Output of a DFT surrogate for real and hypothetical materials (not calculations).

[ML-r²SCAN with HSE06 band edges] Ca3WO6 in R-3, N on O's site (remark: further charges may be stable): transition level ε(0/-) measured from the VBM = 1.94 eV